Approximate values: calculated results with some random noise added.

Our approximate DFT-HSE06 estimate of the migration barrier for 3D percolation for interstitial tungsten (Wᵢ) diffusion in Ge (neutral charge state) (remark: At the highest saddle the closed shell isn't the lowest electronic state; If the spin changes on the way, to 2 unpaired electrons, the barrier in r2SCAN in the smaller cell could be as low as 0.76 eV; If the spin changes on the way, to 4 unpaired electrons, the barrier in r2SCAN in the smaller cell could be as low as 0.84 eV) is 1.29 eV.
[approximate DFT-HSE06] The E_CBM - E(+1/0) for the silicon-zinc pair (Si_Al–Zn_Al) in alpha-Al₂O₃ (R3̄c, rhombohedral) is about 7.43 eV.
For the barrier height ΦBn for the HfSi₂/Si(111) interface, with Se segregated at the interface (remark: this method failed its lab check), the approximate r²SCAN with HSE06 band edges value is about 0.0 eV.
For the valence band offset ΔEv (positive if lower in In₀.₁₂₅Al₀.₄₃₇₅Ga₀.₄₃₇₅N) of AlN/In0.125Al0.4375Ga0.4375N on AlN(0001) (remark: this method failed a lab check: barrier for holes), approximate HSE06 + spin-orbit coupling yields -0.73 eV.
Approximate DFT-r2SCAN band offset shift (In₀.₂₅Ga₀.₇₅As − GaAs) for a substitutional Al impurity (Ga or In site) at the In₀.₂₅Ga₀.₇₅As/GaAs(001) interface (0.78×10¹⁴ cm⁻²): 0.0 eV.
The value we adopt for the approximate DFT-r2SCAN energy of the lowest-lying structure found with net charge +2 and pair distance 5.68 Å, referenced to the closest pair of the silicon-silicon pair (Si_Al–Si_Al) in Al1 As1 is 0.05 eV.
The approximate DFT-r2SCAN functional places the migration barrier for 3D percolation for Ru migration by the interstitial mechanism in Y3Al5O12 (Ia-3d, garnet, charge +4, unpaired electrons: 2) (remark: In r2SCAN a form with the displaced host atom further from the guest, or the host further rearranged, lies up to 0.2 eV below the lowest compact form) at about 1.20 eV.
As for the silicon-oxygen pair (Si_Hf–Oᵢ) in Hf1 O2 (Pca2₁, orthorhombic), the E(0/-2) - E_VBM with approximate DFT-r2SCAN comes out at 0.85 eV.
For Zn0.3125Mg0.6875S/ZnS on Zn0.25Mg0.75S(110), the valence band offset ΔEv (positive if lower in ZnS) expected from approximate HSE06 + spin-orbit coupling is -0.67 eV.
With approximate DFT-r2SCAN, the [0 0 1] migration barrier for Al migration by the vacancy mechanism in ZrO2 (P21/c, monoclinic, on Zr's site, paired with a vacancy of Zr, charge -5) (remark: The guest and the vacancy have formal charges of one sign, so they may repel, and be kept together only by the definition) is 1.92 eV.
Property: barrier height ΦBp; system: the AuSn/InP(110) interface (remark: this method failed its lab check); approximate r²SCAN with HSE06 band edges value: 0.49 eV.
